Crystal, Space group, Theory, Mean linear thermal expansion at 300 K by r2SCAN [10⁻⁶/K]
Ga1 Yb2, "Pnma, orthorhombic", "ML-r2SCAN, quasi-harmonic to first order", 15.8